Formula & Symmetry & System & Method & Remark & Result \\
\hline
non-crystalline Ge30Si12Se58 & - & - & ML-HSE & a learned potential made the glass & predicted energy gap excluding band tails 2.25 eV \\
Ru3Mn/a-HfO2 interface, interfacial oxygen 4.5 nm⁻² & - & - & ML-r²SCAN & a learned potential made the glass & unrelaxed work of adhesion 2.28 J/m2 \\
CaLa2Ru6P6 & Immm & - & ML-r²SCAN & - & predicted band-gap energy 0.00 eV \\
non-crystalline Al0.62B0.38O0.6N0.6 & - & - & ML-r2SCAN+rVV10 & a learned potential made the glass & mass density (ρ) 2.77 g/cm³ \\
interface of NaSbO3 with BaxPb1−xZrO3 (x = 0.5), coherently strained to (001)-oriented PbZrO3 & - & - & an ML model of a dielectric-dependent hybrid+SOC & this method failed a lab check & valence band discontinuity ΔEv (positive if higher in NaSbO3) -0.83 eV \\
intermetallic WRe2Co & Cmcm & (011) surface & ML-RPBE & - & DFT-RPBE adsorption energy E_ads of O -1.25 eV \\
Fe24Pt16Sn9 & R3m & - & ML-GGA-PBEsol & - & predicted band-gap energy 0.00 eV \\
magnesium titanium trioxide & Pbcn & - & ML-r2SCAN0 & - & E_form -3.27 eV/atom \\
non-crystalline 93.6SiO2·3.2Y2O3·3.2Sc2O3 & - & - & an ML model of a learned potential & - & mass density (ρ) 2.39 g/cm³ \\
rhodium gallium fluoride RhGa2F9 & P-3m1 & (01-11) surface, from the bulk band edges & ML-r²SCAN & - & VBM depth below vacuum 8.92 eV \\
C5H10N2O5 & C2/c & - & ML-r²SCAN & - & direction-averaged coefficient of linear thermal expansion (CLTE) at 300 K 19.8 ppm/K \\
Ba6Mg2HgTe6Se3 & P1 & - & ML-r2SCAN+rVV10 & - & incompressibility 32.9 GPa \\